Values estimated by a neural network (not first-principles results):

With ML-r²SCAN, we obtain for Ge1 Li2 O14 Sb2 W2 (Pnma) a static relative permittivity of 18.9.